ML estimates for materials that may not exist (not calculations).

Crystal, Symmetry, Method, Mean linear CTE at 300 K [ppm/°C]
orthorhombic bismuth metasilicate, #36, ML-r2SCAN meta-GGA, 8.7